# Learned estimates of DFT results for materials that may not exist

With ML-r2SCAN+U, we obtain for Sn2MnO6 in P4_2/mnm (at a temperature of 300 K) a κL (isotopically pure) of 31.0 W/(m K).